| Compound | Space group | Functional | Electron effective mass [m₀] |
|---|---|---|---|
| C19H15O2P | P-1, No. 2 | ML-r²SCAN+rVV10 | 6.9 |
| CoSbGeO6 | P-31c | ML-r²SCAN+U | 9.1 |
| SiGeSb2As2O14 | P1, No. 1 | ML-r²SCAN+rVV10 | 0.43 |
| CeGdZn2As2O2 | P4mm, No. 99 | ML-r2SCAN meta-GGA | 0.52 |
| KNa2AcBr6 | R3, No. 146 | ML-r²SCAN+rVV10 | 0.41 |
| GaAs2O6F | C2/c, No. 15 | ML-r2SCAN meta-GGA | 0.42 |
| Na4CrF6 | P4/mmm | ML-r²SCAN+U | 1.76 |
| La3NdO6 | Cmmm, No. 65 | ML-r2SCAN meta-GGA | 0.75 |
| Cs3In3Ga2CuCl14 | C2 | ML-r²SCAN+rVV10 | 5.9 |
| KLi3Ga4Si16O32 | Fmm2, No. 42 | ML-r²SCAN+U | 1.80 |
| CsTlPu2Cl8 | P2/m, No. 10 | ML-r²SCAN+rVV10 | 24.9 |
| Zn4Se3S | Pmn21, No. 31 | ML-r²SCAN+rVV10 | 0.153 |